According to ML-r2SCAN meta-GGA, K4Be3O5 in C2/c has an electron density of states mass of 0.50 m_e.
According to ML-r2SCAN+U, Fe3CuV2(PO4)6 in R3 has an electron density of states mass of 12.0 m_e.
According to ML-r2SCAN+rVV10, UO2(OCs)2 in Cmce has an electron density of states mass of 28 m_e.
According to ML-r2SCAN+rVV10, Fr2Be2TeP in Cm has an electron density of states mass of 0.79 m_e.